formula & space group & system & functional & remark & result \\
\hline
amorphous Sc2Zr2O7 on Si & - & - & ML-r2SCAN with hybrid band edges & a learned potential made the glass; this method failed a lab check & CBO (barrier for electrons) 1.3 eV \\
Ca₄Be₃ZnF₁₆(010) & No. 7 & from the bulk band edges & ML-r²SCAN & - & E_vac − E_VBM 9.2 eV \\
amorphous Fe₀.₇₂Zr₀.₁₄B₀.₁₄ & - & - & ML-r²SCAN & a learned potential made the glass; the modulus is about 15% above a fully relaxed glass's & Young modulus 137 GPa \\
ruthenium tetroxide & No. 15 & - & ML-r²SCAN & without LO-TO splitting & ω_max(Γ) 1083 1/cm \\